{"formula": "Mo(110)/ML SnSe2 contact", "xc": "ML-r2SCAN+rVV10", "ideal work of separation (unrelaxed) [J/m^2]": 6.36}
{"formula": "Co(0001)/ML Sb2Te3 contact", "xc": "ML-r2SCAN+rVV10", "ideal work of separation (unrelaxed) [J/m^2]": 1.46}
{"formula": "RuAl(110)/ML phosphorene contact", "xc": "ML-r2SCAN+rVV10", "ideal work of separation (unrelaxed) [J/m^2]": 3.83}
{"formula": "W(111)/ML SnSe2 contact", "xc": "ML-r2SCAN+rVV10", "ideal work of separation (unrelaxed) [J/m^2]": 6.38}
{"formula": "VTe2/ML MoSi2N4 contact", "xc": "ML-r2SCAN+rVV10", "ideal work of separation (unrelaxed) [J/m^2]": 0.29}
{"formula": "monolayer PtTe2 on WSi2(110)", "xc": "ML-r2SCAN+rVV10", "ideal work of separation (unrelaxed) [J/m^2]": 1.37}
{"formula": "Ir(111)/ML MoSi2N4 contact", "xc": "ML-r2SCAN+rVV10", "ideal work of separation (unrelaxed) [J/m^2]": 0.50}
{"formula": "Pd(111)/ML MoSe2 contact", "xc": "ML-r2SCAN+rVV10", "ideal work of separation (unrelaxed) [J/m^2]": 1.32}
{"formula": "1T-TaS2/ML GaSe contact", "xc": "ML-r2SCAN+rVV10", "ideal work of separation (unrelaxed) [J/m^2]": 0.27}
{"formula": "TiS2/ML SnS2 contact", "xc": "ML-r2SCAN+rVV10", "ideal work of separation (unrelaxed) [J/m^2]": 0.23}
{"formula": "monolayer ZrS3 on TiS2", "xc": "ML-r2SCAN+rVV10", "ideal work of separation (unrelaxed) [J/m^2]": 0.27}
{"formula": "HfTe2/ML MoSSe (Se side down) contact", "xc": "ML-r2SCAN+rVV10", "ideal work of separation (unrelaxed) [J/m^2]": 0.26}
{"formula": "Re(10-10)/ML Sb2Te3 contact", "xc": "ML-r2SCAN+rVV10", "ideal work of separation (unrelaxed) [J/m^2]": 3.46}
{"formula": "Pd(110)/ML WSSe (S side down) contact", "xc": "ML-r2SCAN+rVV10", "ideal work of separation (unrelaxed) [J/m^2]": 1.51}
{"formula": "RhTe2/ML h-BN contact", "xc": "ML-r2SCAN+rVV10", "ideal work of separation (unrelaxed) [J/m^2]": 0.25}
{"formula": "Ir(111)/ML α-In2Se3 (octahedral In down) contact", "xc": "ML-r2SCAN+rVV10", "ideal work of separation (unrelaxed) [J/m^2]": 1.65}
{"formula": "VTe2/ML MoSSe (S side down) contact", "xc": "ML-r2SCAN+rVV10", "ideal work of separation (unrelaxed) [J/m^2]": 0.30}
{"formula": "Ru(10-10)/ML WS2 contact", "xc": "ML-r2SCAN+rVV10", "ideal work of separation (unrelaxed) [J/m^2]": 1.57}
{"formula": "Rh(111)/ML MoTe2 contact", "xc": "ML-r2SCAN+rVV10", "ideal work of separation (unrelaxed) [J/m^2]": 1.68}
{"formula": "Al(110)/ML BiOBr contact", "xc": "ML-r2SCAN+rVV10", "ideal work of separation (unrelaxed) [J/m^2]": 0.31}
{"formula": "PdBi2/ML MoSSe (Se side down) contact", "xc": "ML-r2SCAN+rVV10", "ideal work of separation (unrelaxed) [J/m^2]": 0.35}
{"formula": "monolayer PtSe2 on Ru(10-10)", "xc": "ML-r2SCAN+rVV10", "ideal work of separation (unrelaxed) [J/m^2]": 2.58}
{"formula": "monolayer Sb2Te3 on ZrSiTe", "xc": "ML-r2SCAN+rVV10", "ideal work of separation (unrelaxed) [J/m^2]": 0.28}